Surrogate-model predictions

crystal, space group, case, method, remark, result
beta-Si3N4, P6_3/m, vacant Si site paired with substitutional Ga on the Si site, surrogate HSE06, shallow levels aren't counted, (4-/5-) defect level above the top of the valence band 3.94 eV
zinc-blende InP, F-43m, Cr at an interstitial site paired with substitutional Be on the In site, ML-predicted HSE06, shallow levels aren't counted, (+/0) defect level above the top of the valence band 0.8 eV
cuprite (Cu2O), -, vacant O site paired with substitutional La on the Cu site, ML-predicted HSE06, shallow levels aren't counted, (2+/+) defect level above the top of the valence band 1.18 eV
3C-SiC, -, vacant Si site paired with substitutional Sc on the Si site, ML-HSE06, shallow levels aren't counted, (+/0) defect level above the top of the valence band 0.18 eV
monoclinic Ga2O3, -, substitutional N on the O site paired with substitutional C on the O site, estimated HSE06, shallow levels aren't counted, (3+/+) defect level above the top of the valence band 2.63 eV
monoclinic ZrO2, P2_1/c, vanadium at an interstitial site paired with substitutional Ba on the Zr site, estimated HSE06, shallow levels aren't counted, (+/0) defect level above the top of the valence band 2.79 eV
α-Al2O3, -, O self-interstitial paired with substitutional Cd on the Al site, ML-predicted HSE06, shallow levels aren't counted, (0/-) defect level above the top of the valence band 1.89 eV
diamond-cubic Ge, Fd-3m, substitutional In impurity paired with a substitutional Al impurity, ML-estimated HSE06, shallow levels aren't counted, (-/2-) defect level above the top of the valence band 0.37 eV
wurtzite ZnO, P6_3mc, substitutional Sn on the Zn site paired with substitutional Re on the Zn site, ML-predicted HSE06, shallow levels aren't counted, (3+/2+) defect level above the top of the valence band 1.68 eV
w-AlN, -, substitutional Sr on the Al site paired with substitutional P on the N site, surrogate HSE06, shallow levels aren't counted, (2+/+) defect level above the top of the valence band 1.05 eV
A-La2O3, -, Fe at an interstitial site paired with substitutional In on the La site, ML-HSE06, shallow levels aren't counted, (2-/3-) defect level above the top of the valence band 5.3 eV
zinc-blende ZnS, F-43m, substitutional Sn on the Zn site paired with substitutional Si on the Zn site, ML-HSE06, shallow levels aren't counted, (2+/0) defect level above the top of the valence band 2.33 eV
wurtzite GaN, -, substitutional W on the Ga site paired with substitutional Nb on the Ga site, surrogate HSE06, shallow levels aren't counted, (+/0) defect level above the top of the valence band 2.8 eV
C-type Y2O3, -, O self-interstitial paired with Fe at an interstitial site, estimated HSE06, shallow levels aren't counted, (0/-) defect level above the top of the valence band 2.96 eV
bixbyite In2O3, Ia-3, K at an interstitial site paired with substitutional S on the O site, ML-HSE06, shallow levels aren't counted, (3+/+) defect level above the top of the valence band 1.24 eV
monoclinic HfO2, P21/c, Mo on Hf's site next to interstitial Cu, ML-predicted HSE06, shallow levels aren't counted, (2+/+) defect level above the top of the valence band 2.98 eV
hexagonal BN, -, substitutional Y on the B site paired with substitutional S on the N site, ML-predicted HSE06, shallow levels aren't counted, (0/-) defect level above the top of the valence band 5.02 eV
ZnTe, F-43m, interstitial F next to interstitial Ni, ML-predicted HSE06, shallow levels aren't counted, (+/0) defect level above the top of the valence band 0.55 eV
α-quartz GeO2, P3_121, substitutional P on the Ge site paired with substitutional I on the O site, ML-estimated HSE06, shallow levels aren't counted, (2+/+) defect level above the top of the valence band 3.64 eV
2H-WS2, P6_3/mmc, substitutional Re on the W site paired with substitutional In on the W site, ML-predicted HSE06, shallow levels aren't counted, (0/-) defect level above the top of the valence band 0.05 eV
diamond cubic Si, Fd-3m, Fe at an interstitial site paired with a substitutional F impurity, estimated HSE06, shallow levels aren't counted, (2+/+) defect level above the top of the valence band 0.14 eV
α-quartz SiO2, -, vacant Si site paired with substitutional N on the O site, estimated HSE06, shallow levels aren't counted, (+/0) defect level above the top of the valence band 2.85 eV
α-BeO, -, Na at an interstitial site paired with K at an interstitial site, ML-HSE06, shallow levels aren't counted, (0/2-) defect level above the top of the valence band 9.35 eV
monoclinic ordered Hf0.5Zr0.5O2, Pc, "substitutional Re on the Zr site paired with substitutional C on the O site, ordered mixed crystal", surrogate HSE06, shallow levels aren't counted, (+/0) defect level above the top of the valence band 3.44 eV
cubic magnesium oxide MgO, Fm-3m, substitutional Nb on the Mg site paired with substitutional Hf on the Mg site, ML-estimated HSE06, shallow levels aren't counted, (2+/+) defect level above the top of the valence band 4.91 eV
C, Fd-3m, Ge on C's site next to a vacancy of C, ML-HSE06, shallow levels aren't counted, (0/-) defect level above the top of the valence band 1.85 eV
zinc-blende Si0.5Ge0.5, -, "H at an interstitial site paired with substitutional S on the Ge site, ordered mixed crystal", ML-predicted HSE06, shallow levels aren't counted, (+/0) defect level above the top of the valence band 1.04 eV